Properties predicted by machine learning for possibly hypothetical materials (not first-principles results):

Task: estimate the ML-r²SCAN+U result for CsK2NiO3 (C2/m).
Answer: formation energy -1.29 eV atom⁻¹

Task: estimate the ML-r²SCAN+rVV10 result for Ta2Se3 (2L) (remark: this method failed a lab check).
Answer: W_sep 0.356 J m⁻²

Task: estimate the ML-DFT (r2SCAN) result for ordered Ba0.8Ca0.2F2 (Cc).
Answer: average electron effective mass 0.59 m_e

Task: estimate the ML-r²SCAN+rVV10 result for NaBiMgCl6 (P1).
Answer: hole effective mass 4.5 m_e

Task: estimate the ML-DFT (r2SCAN) result for Ca2AcLa6Te11 (P-1).
Answer: bulk resistivity at room temperature 70 uOhm cm

Task: estimate the ML-r²SCAN+rVV10 result for Mg2Hf3O8 (P4_332).
Answer: shear modulus 53 GPa

Task: estimate the ML-r²SCAN with HSE06's shift result for amorphous 37.7Bi2O3-29.8Nb2O5-24.6TiO2-7.9Al2O3 (mol%) (remark: a learned potential made the glass; this method failed a lab check).
Answer: estimated Tauc band gap 3.80 eV

Task: estimate the ML-DFT (r2SCAN) result for the (118) surface of SmPd2Ge2 (I4/mmm).
Answer: E_vac − EF 3.92 eV